Ca21In7Mn3O8Tl in P-42m, No. 111 by ML-r²SCAN => B0 55 GPa
NOF3 in R3m by ML-r²SCAN => B0 8.0 GPa